The numbers that follow are not calculations or measurements: all are machine-learned estimates of what the specified method would give. Some random noise has been added.

The ML-estimated HSE06 result for the interstitial trapping energy (energy before capture minus energy after, neutral charge states throughout) of one sulfur atom in an interstitial position held at a dopant-vacancy complex of composition Sn4V in Si-I is 3.30 eV.
The ML-estimated HSE06 incremental interstitial binding energy for an interstitial chromium atom added to a vacant site bordered by four Sn in substitutional positions in Ge (remark: all defects neutral) is 1.95 eV.
The entry for the bismuth(0001)/yttrium hexaboride (111) stack with aluminum at 5.2 atoms per nm² between the layers (remark: this method has passed no lab check, and failed one on pairs that react) records the ML-estimated r2SCAN+rVV10 relaxed work of separation as 0.9 J m⁻².
Here the relaxed separation work (lower of the values for leaving the impurity on the film or on the substrate) for the indium(101)/Ta-terminated tungsten carbide-structured tantalum nitride (0001) junction incorporating sulfur at a dose of 1.0e15 cm^-2 (remark: not checked against measurements) is given by ML-estimated r²SCAN as 0.1 J m⁻².
For the v(O)–P(Hf) complex in zircon-type HfSiO4, the pair binding energy (> 0 is attractive) for neutral pair from neutral constituents expected from ML-estimated HSE06 is 2.7 eV.
We report the ML-estimated HSE06 pair binding energy (isolated defects minus complex) for neutral defects for the Ru interstitial adjacent to the B interstitial in tetragonal HfSiO4 (hafnium silicate) (I41/amd, No. 141) as about 1.2 eV.
The short answer is that the ML-estimated HSE06 E_bind (neutral pair from neutral constituents, positive = bound) for the Ca–Zn complex (Ca_Ge–Zn_Ge) in zinc-blende Si0.5Ge0.5 (an ordered alloy) is 1.0 eV.
For a system consisting of nitrogen at a site normally held by Ge sitting between the nickel monosilicide film and the germanium(100) surface (remark: an idealized interface), the ML-estimated r²SCAN solute segregation energy (energy with the dopant at its preferred interface site less that with it in the semiconductor) is -2.0 eV.
